Machine-learning estimates, not calculations

Pnma HfSi(110) grown on P6₄22 TaSi₂(10-10) by ML-r2SCAN+rVV10 → W_sep 3.52 J/m^2
Pm-3n V₃Ge(110) grown on Fm-3m TiC(100) by ML-r2SCAN+rVV10 → W_sep 3.9 J/m^2